compound  symmetry  functional  remark  result
Ge/In0.4375Al0.5Ga0.0625As0.375P0.625 heterostructure grown on Ge(110)  -  ML-HSE06 + SOC  this method failed a lab check  barrier height for holes going from Ge to In0.4375Al0.5Ga0.0625As0.375P0.625 1.1 eV
Ag6ZnF8  P-1  ML-hybrid DFT (HSE06)  -  electronic dielectric constant 3.2